Output of a DFT surrogate (not calculations)

[ML-DFT-r2SCAN] BaAgAuSn2 [I-4m2]: predicted band gap = 0.00 eV
[ML-r2SCAN+U] MgMnIrS6 [No. 163]: predicted band gap = 0.00 eV
[ML-DFT-r2SCAN] WSi12 [Im-3]: predicted band gap = 0.00 eV
[ML-r2SCAN+rVV10] Na2W2O7 [No. 2]: predicted band gap = 3.85 eV
[ML-DFT-r2SCAN] NaScPd2F8 [P-3m1]: predicted band gap = 1.87 eV
[ML-DFT-r2SCAN] LaNi5Ru6 [No. 65]: predicted band gap = 0.00 eV
[ML-DFT-r2SCAN] Cu3Mg5TaN6 [No. 9]: predicted band gap = 1.27 eV
[ML-DFT-r2SCAN] BaAg2PtZn [No. 44]: predicted band gap = 0.00 eV
[ML-DFT-r2SCAN] Mn2Re5Ge [No. 65]: predicted band gap = 0.00 eV
[ML-r2SCANh] Ge7SiO16 [P2]: predicted band gap = 5.16 eV
[ML-DFT-r2SCAN] Au2InSb [No. 136]: predicted band gap = 0.00 eV
[ML-DFT-r2SCAN] LiZn2Br6 [No. 162]: predicted band gap = 0.00 eV
[ML-DFT-r2SCAN] Ba4Sb2O9 [No. 55]: predicted band gap = 3.13 eV
[ML-r2SCAN+rVV10] Ag2TaPTe5 [Cmc21]: predicted band gap = 0.00 eV
[ML-r2SCAN+rVV10] PmScSiO5 [No. 15] (remark: 4f levels left out): predicted band gap = 4.99 eV
[ML-r2SCAN+U] Cs9Ti2VO3F15 [Cc]: predicted band gap = 2.00 eV